Estimates for ideal, clean interfaces

- orthorhombic ZnSb(010)/cubic ZnFe$_{2}$O$_{4}$(110) interface: ML-predicted r2SCAN+rVV10 work per unit area to separate the interface into two free surfaces 1.1 J/m2
- CsCl-type PrHg(110)/hexagonal Ti$_{2}$InN(0001) interface: ML-predicted r2SCAN+rVV10 work per unit area to separate the interface into two free surfaces 2.7 J/m2
- orthorhombic TiSi(001)/orthorhombic Cr$_{3}$C$_{2}$(001) interface: ML-predicted r2SCAN+rVV10 work per unit area to separate the interface into two free surfaces 3.9 J/m2
- cubic CuCl(110)/chalcopyrite AgGaTe$_{2}$(110) interface: ML-predicted r2SCAN+rVV10 work per unit area to separate the interface into two free surfaces 0.2 J/m2
- Chevrel-phase Mo$_{3}$Te$_{4}$(01$\bar{1}$2)/rhombohedral GeTe(11$\bar{2}$0) interface: ML-predicted r2SCAN+rVV10 (remark: this method failed a lab check: work of separation) work per unit area to separate the interface into two free surfaces 0.5 J/m2
- CsCl-type HoHg(110)/orthorhombic GeSe(100) interface: ML-predicted r2SCAN+rVV10 (remark: this method failed a lab check: work of separation) work per unit area to separate the interface into two free surfaces 1.5 J/m2
- Pnma GdAlO3(110) on P-3m1 MgBe2N2(0001): ML-predicted r2SCAN+rVV10 work per unit area to separate the interface into two free surfaces 1.3 J/m2
- tetragonal Mo$_{3}$B$_{2}$(100)/orthorhombic Ag$_{2}$BaSnS$_{4}$(001) interface: ML-predicted r2SCAN+rVV10 (remark: this method failed a lab check: work of separation) work per unit area to separate the interface into two free surfaces 2.3 J/m2